Approximate values from a learned model for possibly hypothetical materials (not calculations)

[ML-DD-RSH-CAM] BN (space group P63/mmc), Si on B's site (remark: further charges may be stable): (0/-1) level relative to the valence band maximum = 4.5 eV
[ML-r2SCAN+rVV10 with HSE06 band edges] AgIn2PTe2 (space group I-4m2), P_Te (remark: further charges may be stable): (0/-1) level relative to the valence band maximum = 0.2 eV
[ML-r2SCAN with HSE06 band edges] gallium orthotantalate (space group P2/c), Ru_Ta (remark: further charges may be stable): (0/-1) level relative to the valence band maximum = 2.7 eV
[ML-DD-RSH-CAM] CaMg2As2 (space group P-3m1), Mg on Ca's site (remark: further charges may be stable): (0/-1) level relative to the valence band maximum = 2.2 eV
[ML-HSE06] copper niobium telluride (Cu3NbTe4) (space group P-43m), Br_Te (remark: further charges may be stable): (0/-1) level relative to the valence band maximum = 1.5 eV
[ML-r2SCAN with HSE06 band edges] SrCoCuNiO6 (space group P-1), W_O (remark: further charges may be stable): (0/-1) level relative to the valence band maximum = 1.8 eV
[ML-HSE06] chalcopyrite GaAlP2, Fe_Ga (remark: further charges may be stable): (0/-1) level relative to the valence band maximum = 0.9 eV
[ML-r2SCAN with HSE06 band edges] manganese molybdenum oxide (Mn3Mo2O9) (space group P21/m), O_i (remark: further charges may be stable): (0/-1) level relative to the valence band maximum = 1.5 eV
[ML-HSE06] YCuTeS (space group P21/c), Mg_Y (remark: further charges may be stable): (0/-1) level relative to the valence band maximum = 0.0 eV
[ML-DD-RSH-CAM] CeSi3O8 (space group Immm), Ac_Ce (remark: further charges may be stable): (0/-1) level relative to the valence band maximum = 1.8 eV
[ML-HSE06] mercury lead phosphide (HgPbP14) (space group Pnma), Ge_P (remark: further charges may be stable): (0/-1) level relative to the valence band maximum = 0.6 eV
[ML-DD-RSH-CAM] Ba8Al10O5(BO3)12 (space group P-1), Ge_O (remark: further charges may be stable): (0/-1) level relative to the valence band maximum = 6.2 eV
[ML-HSE06] calcium gallium oxide (Ca3Ga2O6) (space group P21/c), Ca_Ga (remark: further charges may be stable): (0/-1) level relative to the valence band maximum = 1.1 eV
[ML-HSE06] mercury beryllium telluride (Hg2BeTe3) (space group Cmc21), Li_Hg (remark: further charges may be stable): (0/-1) level relative to the valence band maximum = 0.0 eV
[ML-r²SCAN] gallium(III) nitride (space group P63mc), Cu_Ga (remark: further charges may be stable): (0/-1) level relative to the valence band maximum = 1.5 eV
[ML-r2SCAN with HSE06 band edges] Ge7Si25 (space group P1), Hf_Ge (remark: further charges may be stable): (0/-1) level relative to the valence band maximum = 1.1 eV
[ML-DD-RSH-CAM] thallium zirconium oxide (Tl2Zr2O7) (space group P-1), Nb_Zr (remark: further charges may be stable): (0/-1) level relative to the valence band maximum = 3.6 eV
[ML-DD-RSH-CAM] Al2(CN2)3 (space group R-3c), Mg_Al (remark: further charges may be stable): (0/-1) level relative to the valence band maximum = 1.2 eV
[ML-DD-RSH-CAM] Ca6ZrS8 (space group Fm-3m), S vacancy (remark: further charges may be stable): (0/-1) level relative to the valence band maximum = 4.0 eV
[ML-DD-RSH-CAM] silicon(IV) sulfide (space group P21/c), Si_S (remark: further charges may be stable): (0/-1) level relative to the valence band maximum = 3.4 eV
[ML-HSE06] erbium copper sulfide (ErCuS2) (space group Pnma), substitutional vanadium on the copper site (remark: further charges may be stable; 4f levels left out): (0/-1) level relative to the valence band maximum = 2.5 eV
[ML-r2SCAN with HSE06 band edges] NaBa2Si3O8(OH) (space group P-1), Li_Ba (remark: further charges may be stable): (0/-1) level relative to the valence band maximum = 1.9 eV
[ML-r2SCAN with HSE06 band edges] TcH8As4O16 (space group P-1), Vac_As (remark: further charges may be stable): (0/-1) level relative to the valence band maximum = 1.8 eV
[ML-HSE06] ZnAlSbTe (space group Pmm2), N_Te (remark: further charges may be stable): (0/-1) level relative to the valence band maximum = 0.0 eV
[ML-DD-RSH-CAM] magnesium rhodium oxide (MgRh2O4) (space group Fd-3m), H_i (remark: further charges may be stable): (0/-1) level relative to the valence band maximum = 3.4 eV
[ML-HSE06] monoclinic barium disilicate, N_O (remark: further charges may be stable): (0/-1) level relative to the valence band maximum = 2.6 eV
[ML-DD-RSH-CAM] Sr2GaGeN (space group P21/m), Al_Ge (remark: further charges may be stable): (0/-1) level relative to the valence band maximum = 0.1 eV
[ML-r2SCAN with HSE06 band edges] Ca2P2S6 (space group P21/c), Br_S (remark: further charges may be stable): (0/-1) level relative to the valence band maximum = 2.3 eV
[ML-r2SCAN with HSE06 band edges] calcium zinc oxide (Ca5ZnO6) (space group C2/m), Rh_Ca (remark: further charges may be stable): (0/-1) level relative to the valence band maximum = 3.6 eV
[ML-HSE06] BiNiVO5 (space group P21/c), C on O's site (remark: further charges may be stable): (0/-1) level relative to the valence band maximum = 2.4 eV
[ML-r2SCAN with HSE06 band edges] TbHP4O12 (space group C2/m), substitutional vanadium on the hydrogen site (remark: further charges may be stable; 4f levels left out): (0/-1) level relative to the valence band maximum = 6.3 eV
[ML-HSE06] GeSi (space group F-43m), Fe_Si (remark: further charges may be stable): (0/-1) level relative to the valence band maximum = 0.6 eV